Properties predicted by machine learning

1. (1$\bar{1}$3) triclinic C$_{8}$H$_{8}$O$_{4}$Zn surface (P$\bar{1}$): ML-r2SCAN meta-GGA ionization potential 6.2 eV